Estimates, from a fitted model

For each compound: ML-estimated band gap [eV]; ML-estimated Young modulus [GPa]; ML-estimated high-frequency dielectric constant; ML-estimated heat of formation [eV/atom]
Cr2TeSe1.8O0.2, 0.54, 74, 12.8, -0.66
Rb0.08Cs0.92SbSe2, 1.67, 22, 6.3, -0.76
LiGdCdTe3 (lithium gadolinium cadmium telluride), 1.66, 41, 8.0, -1.11
Pb4As2O3, 0.64, 51, 12.5, -0.85
CuCd5O6 (copper cadmium oxide), 2.10, 110, 5.4, -1.19
Sr4SmB3Se10, 2.37, 44, 5.3, -1.40
ZrBr4 (zirconium bromide), 3.69, 16, 3.77, -1.58
AlCdInHg4Te8, 0.87, 37, 9.7, -0.33
Cs3Sb0.28Bi1.72Cl9, 3.00, 19, 3.52, -1.62
rhombohedral Dy4O12Sn3 (R-3), 4.70, 220, 3.95, -3.02
EuMn2S5 (europium manganese sulfide), 1.11, 74, 9.7, -1.21
ClF, 3.67, 13, 2.95, -0.50
PZn2BiO6, 3.31, 100, 3.72, -1.96
Rb2CdGe3Te8, 1.14, 23, 7.4, -0.44
FeH2 (iron hydride), 2.41, 180, 7.2, 0.00
NaBr0.05Cl0.95, 8.12, 34, 2.36, -2.12